Neural-network predictions (not first-principles results):

We ran ML-r²SCAN+rVV10 and r²SCAN on Cs3Ca3AlSb4 (space group P6_3mc) and found that its hydrostatic d coefficient magnitude is 1.02 pC/N. We ran ML-r²SCAN on Y3Au2In3 (space group P-62m) and found that its net magnetic moment μ is 0.000 μ_B/atom. We ran ML-r²SCAN on LiLa4CuO8 (space group Cmmm) and found that its Fröhlich electron-phonon coupling parameter for holes is 5.0. We ran ML-r²SCAN on Li2PtSb (space group F-43m) and found that its B/G is 2.51. When Ni9I2Ru13 (space group C2) is calculated with ML-r²SCAN, the spin polarization ratio at the Fermi energy (absolute value) is 3.9 %. When CaBePtO4 (space group Imma) is calculated with ML-r²SCAN+U shifted to the HSE06 gap, the estimated absorption threshold measured from the band-gap energy is 0.651 eV. We ran ML-r²SCAN on Ga2MoO6 (space group P4_2/mnm) (300 K) and found that its percentage share of four-phonon interactions in the scattering of heat-conducting phonons is 11.4. We ran ML-r²SCAN+rVV10 shifted to the HSE06 gap on Ca3Te2S (space group P-3m1) and found that its estimated absorption threshold measured from the band-gap energy is 1.063 eV.